Q: What does ML-r2SCAN give for rhombohedral LaAsSe (space group R-3m, #166)?
A: The F_vib including zero-point energy at 600 K is -198 meV/atom.

Task: estimate the ML-r2SCAN result for trigonal BFeN₂ (space group P3₁21, #152).
Answer: F_vib including zero-point energy at 600 K 33 meV/atom

Q: What does ML-r2SCAN give for orthorhombic Li₃GaS₃ (space group Pnma, #62)?
A: The F_vib including zero-point energy at 600 K is -96 meV/atom.

Q: What does ML-r2SCAN give for rhombohedral Zn₂Cu₅Bi₄O₁₃ (space group R-3m, #166)?
A: The F_vib including zero-point energy at 600 K is -89 meV/atom.

Task: estimate the ML-r2SCAN+rVV10 result for orthorhombic Nb₃Cr₂Te₆W₄S₈ (space group Amm2, #38).
Answer: F_vib including zero-point energy at 600 K -125 meV/atom

Q: What does ML-r2SCAN give for orthorhombic Y₅Ge₄ (space group Pnma, #62)?
A: The F_vib including zero-point energy at 600 K is -182 meV/atom.

Q: What does ML-r2SCAN+U give for tetragonal SrCaMn₂O₆ (space group I-42m, #121)?
A: The F_vib including zero-point energy at 600 K is -45 meV/atom.

Q: What does ML-r2SCAN+U give for orthorhombic BiWO₄ (space group Cmmm, #65)?
A: The F_vib including zero-point energy at 600 K is -80 meV/atom.

Q: What does ML-r2SCAN give for trigonal Ba₃ZnPa₂O₉ (space group P-3m1, #164)?
A: The F_vib including zero-point energy at 600 K is -116 meV/atom.

Q: What does ML-r2SCAN give for Y5V2O12 (space group C2/m)?
A: The F_vib including zero-point energy at 600 K is -42 meV/atom.

Q: What does ML-r2SCAN+rVV10 give for Na4BiSbPdPt (space group Cmcm)?
A: The F_vib including zero-point energy at 600 K is -214 meV/atom.

Q: What does ML-r2SCAN give for orthorhombic Ti₃TaC₄ (space group Cmmm, #65)?
A: The F_vib including zero-point energy at 600 K is -6 meV/atom.